Neither calculated nor measured, every value below is a machine-learned model's estimate of what the named method would find. Some random noise has been added.

When Ge containing interstitial Ta attached to a vacancy decorated with three C on adjacent substitutional sites (remark: all defects neutral) is treated with ML-estimated HSE06, the interstitial-to-cluster binding energy is 5.9 eV.
The ML-estimated HSE06 value of the binding energy of the complex (neutral defects, energy released on pairing) for B on Ge's site next to interstitial Mn in diamond-cubic Ge (Fd-3m) is 1.86 eV.
According to ML-estimated HSE06, the pairing energy (neutral pair from neutral constituents, positive = bound) for Ta$_{\mathrm{i}}$–W$_{\mathrm{Ge}}$ in Ge (germanium) equals 2.5 eV.
Note that the ML-estimated HSE06 binding energy of the complex (energy released on pairing) for neutral pair from neutral constituents for the Mn interstitial complexed with Ta incorporated on the Si sublattice (Mn_i–Ta_Si) in zinc-blende Si0.5Ge0.5 (an ordered alloy) is 1.8 eV.
Our ML-estimated HSE06 estimate of the interstitial binding energy (relative to the existing neutral cluster and a distant neutral interstitial, positive if bound) for a vacancy whose nearest neighbours include one S in Ge after capturing Ru at an interstitial site is 3.28 eV.
We report the ML-estimated HSE06 association energy (positive = bound) for neutral pair from neutral constituents for the carbon-iron pair (C_Ge–Fe_Ge) in zinc-blende Si0.5Ge0.5 (modeled as an ordered alloy) as about -0.1 eV.
We report the ML-estimated HSE06 sequential binding energy (energy with which the preformed neutral cluster holds one further neutral interstitial) for a single Na interstitial trapped by a vacant site bordered by one In in substitutional positions in diamond-cubic germanium (Fd-3m) as 1.57 eV.
